# Values estimated by a neural network for real and hypothetical materials (not simulated directly)

According to ML-r2SCAN with hybrid band edges, a single-layer WS₂ channel with a Nb₂O₅ dielectric (remark: a learned potential made the glass; this method failed a lab check) has a conduction-band offset ΔE_c (Nb₂O₅ minus WS₂) of -0.10 eV.